# A fitted model's guesses for materials that may not exist

Q: What does ML-r2SCAN+rVV10 with HSE06 band edges give for K(110) in contact with rutile-structured SiO2(100)?
A: The n-type SBH is 0.91 eV.